Machine-learning estimates, not calculations

We ran ML-estimated DFT-r2SCAN on Mo diffusing interstitially in 4H-carborundum (triply positive) and found that its migration barrier is 2.49 eV.
When Ru migration by the interstitial mechanism in ZnTe in F-43m (zinc-blende, charge +2) is calculated with estimated DFT-r2SCAN, the migration barrier is 1.13 eV.
We ran ML-DFT-HSE06 on Cu diffusing interstitially in θ-aluminum(III) oxide (net charge 0) and found that its migration barrier is 0.09 eV.